Output of a DFT surrogate for possibly hypothetical materials (not simulated directly)

compound, symmetry, method, visible light transmission (VLT) through a 10 nm film [%]
Pd9SrY2, P4/mmm, ML-r2SCAN meta-GGA, 22.1